Predictions of a model fitted to DFT for real and hypothetical materials (not first-principles results)

With an ML model of a dielectric-dependent hybrid + SOC, we obtain for the Na0.5Ag0.5SbO3/PbTiO3 heterojunction, coherently strained to (001)-oriented SrTiO3 (remark: this method failed a lab check) an Ec(second layer) - Ec(first layer) of 1.55 eV.